Predictions of a model fitted to DFT for known or invented materials.

With ML-HSE06, we obtain for Ca4SeO3 (space group Pm-3m) a net spin moment of 0.000 μB per atom.